These calculated values have been blurred a little, so none is exact

[approximate DFT-HSE06] alpha-Al2O3 (space group R-3c, no. 167), nearest-neighbor Ti_Al–H_i pair: trap level Et − Ev (+1/+2) = 3.5 eV
[approximate DFT-HSE06] 4H-SiC (space group P63mc), Sc on Si's site next to interstitial F: complex binding energy for neutral defects (energy released on pairing) = 2.85 eV
[approximate DFT-HSE06] cubic AsB (space group F-43m, no. 216), nearest-neighbor As_B–Be_B pair: trap level Et − Ev (0/+1) = 0.92 eV
[approximate DFT-HSE06] wurtzite AlN (space group P63mc), C on N's site next to Zn on Al's site: complex binding energy for (C_N-Zn_Al)^{0} from C_N^{0} + Zn_Al^{0} (energy released on pairing) = 1.35 eV
[approximate DFT-HSE06] alpha-SnO (space group P4/nmm), Y on Sn's site next to interstitial H: complex binding energy for Fermi energy at the conduction band edge (energy released on pairing) = 1.97 eV
[approximate DFT-HSE06] ferroelectric orthorhombic HfO2, nearest-neighbor F_O–Y_Hf pair: complex binding energy for (F_O-Y_Hf)^{+1} from F_O^{+1} + Y_Hf^{0} (energy released on pairing) = 0.37 eV
[approximate DFT-HSE06] bixbyite O3Y2, nearest-neighbor Ge_Y–Ge_Y pair: complex binding energy for (Ge_Y-Ge_Y)^{-2} from Ge_Y^{-1} + Ge_Y^{-1} (energy released on pairing) = 0.28 eV
[approximate DFT-HSE06] HfO4Zr (space group Pc, no. 7), nearest-neighbor Al_Hf–Ta_Hf pair, alloy in an ordered configuration: complex binding energy for (Al_Hf-Ta_Hf)^{-2} from Al_Hf^{-1} + Ta_Hf^{-1} (energy released on pairing) = 0.28 eV